compound & space group & functional & optical dielectric constant (real part, 633 nm) \\
\hline
CoRuY & Imma, no. 74 & ML-r²SCAN & -4.2 \\
BaMg$_{2}$Pd$_{9}$ & R$\bar{3}$m, no. 166 & ML-r²SCAN & -6.1 \\